Within ML-r2SCAN+rVV10 with HSE06 band edges, CuAu(101) on MgO(110) (rock salt structure) is found to have an n-type Schottky barrier height of 3.45 eV. Within ML-r2SCAN with HSE06 band edges, substitutional lanthanum on the barium site in PtZnBa₃O₆ in R-3c (under the most favorable growth conditions for the defect) (remark: further charges may be stable) is found to have a defect formation energy with EF halfway between the VBM and CBM of 0.86 eV. Within ML-r2SCAN+rVV10 with HSE06 band edges, Pm-3m KMgF3(100) on P-3m1 SnS2(0001) is found to have a valence-band offset (KMgF₃ minus SnS₂) of -1.66 eV. Within ML-r2SCAN, Al₄YRbCTeSe₅ in Cm is found to have a predicted E_gap of 1.98 eV. Within ML-r2SCAN, Y2Fe3Rh2B4 in Fmmm is found to have a ħω_p of 2.39 eV. Within ML-r2SCAN, the (011) surface plane of α-Sn₂Co₃ is found to have a workfunction of 4.49 eV. PrHfTaB6 in P6mm was studied in ML-r2SCAN, where its shear modulus μ equals 209 GPa. OsO2 on GaP(001) was studied in ML-r2SCAN, where its γ_int equals -1.40 J/m2. Within ML-r2SCAN+rVV10 with HSE06 band edges, a rock-salt ThGe (100) contact to cubic C (111), coincidence cell 3 (remark: this method failed a lab check) is found to have an n-type Schottky barrier height of 4.20 eV. Co₇Mo in P-6m2 was studied in ML-r2SCAN, where its ρ(300 K) equals 28.3 μΩ·cm. Within ML-HSE06+SOC, a GaSb/InGaAs (In content 43.75%) heterostructure on In₀.₈₁₂₅Al₀.₁₈₇₅As(001) (remark: this method failed a lab check) is found to have a valence-band offset (GaSb minus In₀.₄₃₇₅Ga₀.₅₆₂₅As) of 0.56 eV. Sn vacancy in Rb2ZnSnTe4 in I-4c2 was studied in ML-r2SCAN+rVV10 with HSE06 band edges (remark: further charges may be stable), where its ε(0/-) − Ev equals 1.12 eV. The (11-20) surface of Y4In3GaO12 in R-3m (from the bulk band edges) was studied in ML-HSE06, where its ionisation energy equals 6.14 eV. Sn (100)/baddeleyite-structured ZrO₂ (111) was studied in ML-r2SCAN+rVV10 with HSE06 band edges, where its n-type Schottky barrier height equals 1.23 eV. Within ML-HSE06, the (0001) surface of NbAg2NO5 in R3 (from the bulk band edges) is found to have an ionisation energy of 6.44 eV. Within ML-r2SCAN, RuTl₂Br₂F₄ in P-1 is found to have an electron effective mass of 20.1 m_e.